crystal, space group, system, theory, swap energy ΔE_swap for two nearby atoms [eV]
Ni2RhTe4, "P-1, triclinic", "Rh–Ni antisite pair, charge: 0", ML-r²SCAN, 0.35
La3YGa4, "P4/mmm, tetragonal", "Ga–Y antisite pair, charge: 0", ML-r²SCAN, 1.62
Sc7Au2Te2, "Imm2, orthorhombic", "Au–Te antisite pair, charge: 0", ML-r²SCAN, 0.89
Y5Sb5P2, "C2/m, monoclinic", "P–Sb antisite pair, charge: 0", ML-r²SCAN+rVV10, 0.15
Sr3BiAs, "P2_1/c, monoclinic", "As–Sr antisite pair, charge: 0", ML-r²SCAN+rVV10, 5.54
Nb4NiSi, "I422, tetragonal", "Ni–Si antisite pair, charge: 0", ML-r²SCAN, 0.73
Mn6OF11, "C2, monoclinic", "O–Mn antisite pair, charge: 0", ML-r²SCAN+U, 2.98
Sr3Pd4As4, "Immm, orthorhombic", "As–Pd antisite pair, charge: 0", ML-r²SCAN, 1.03
hafnium monosilicide, "Pnma, orthorhombic", "Si–Hf antisite pair, charge: 0", ML-r²SCAN, 6.07
CoBeSi, "Cmcm, orthorhombic", "Be–Co antisite pair, charge: 0", ML-r²SCAN, 1.33
La3AuGeS7, "Pmmm, orthorhombic", "La–Ge antisite pair, charge: 0", ML-r²SCAN, 3.64
Mg2SnO4, Pnma, "Mg and Sn on each other's sites, charge: 0", ML-r²SCAN, 1.43
La2IrTe, "R-3m, rhombohedral", "Ir–La antisite pair, charge: 0", ML-r²SCAN, 5.92
SrOsO3, "Pnma, orthorhombic", "Os–Sr antisite pair, charge: 0", ML-r²SCAN, 5.01
zinc difluoride, "P4_2/mnm, tetragonal", "F–Zn antisite pair, charge: 0", ML-r²SCAN, 5.58
KSrH3, "P2, monoclinic", "Sr–K antisite pair, charge: 0", ML-r²SCAN, -0.04